Properties predicted by machine learning for materials that may not exist (not calculations)

crystal & method & remark & formation energy [eV/atom] \\
\hline
amorphous Ge0.65Sr0.19Ta0.16O1.305N0.39 & ML-r²SCAN & a learned potential made the glass & -2.05 \\
amorphous Si0.56La0.38Mg0.06O1.251N0.333 & ML-r²SCAN & a learned potential made the glass & -2.84 \\
amorphous 35.8Al2O3-54SiO2-10.2Sc2O3 (mol%) & ML-r²SCAN & a learned potential made the glass & -3.12 \\
amorphous Si0.35Mg0.34Al0.25Ti0.06O1.042N0.329 & ML-r²SCAN & a learned potential made the glass & -2.50 \\
amorphous As22Ge6Se50Te22 & ML-r²SCAN+D3 & a learned potential made the glass & -0.01 \\
amorphous Ge13S15Te72 & ML-r²SCAN+D3 & a learned potential made the glass & 0.04 \\
amorphous Sb23As4Te52S21 & ML-r²SCAN+D3 & a learned potential made the glass & -0.02 \\
amorphous Ge35Sb16Se21Te28 & ML-r²SCAN+D3 & a learned potential made the glass & -0.01 \\
amorphous Si9Ge11Se46S34 & ML-r²SCAN+D3 & a learned potential made the glass & -0.19 \\
amorphous Si80La20 oxynitride with 13% N & ML-r²SCAN & a learned potential made the glass & -2.80 \\
amorphous Pb25Sb26S49 & ML-r²SCAN+D3 & a learned potential made the glass & -0.33 \\
amorphous As26Se74 & ML-r²SCAN+D3 & a learned potential made the glass & 0.02 \\
amorphous Sb12Ta26S47Te15 & ML-r²SCAN+D3 & a learned potential made the glass & -0.74 \\
amorphous Si78Mg22 oxynitride with 40% N & ML-r²SCAN & a learned potential made the glass & -2.10 \\
amorphous Sb21Si11Te68 & ML-r²SCAN+D3 & a learned potential made the glass & 0.02 \\
amorphous 97SiO2-3TiO2 (mol%) & ML-r²SCAN & a learned potential made the glass & -2.92 \\
amorphous Al9Ga10Ge7Se74 & ML-r²SCAN+D3 & a learned potential made the glass & -0.31 \\
amorphous As47Si28S25 & ML-r²SCAN+D3 & a learned potential made the glass & -0.17 \\
amorphous 84.5SiO2-12.4TiO2-3.1La2O3 (mol%) & ML-r²SCAN & a learned potential made the glass & -3.00 \\
amorphous Al68Au31La1 oxynitride with 15% N & ML-r²SCAN & a learned potential made the glass & -2.30 \\
amorphous As14Ga22Se64 & ML-r²SCAN+D3 & a learned potential made the glass & -0.31 \\
amorphous Ge30Sb8Si7Se35Te20 & ML-r²SCAN+D3 & a learned potential made the glass & -0.10 \\
amorphous Ga15Si16Se32S37 & ML-r²SCAN+D3 & a learned potential made the glass & -0.48 \\
amorphous 69.8SrO-24.3SiO2-5.8Sc2O3 (mol%) & ML-r²SCAN & a learned potential made the glass & -3.18 \\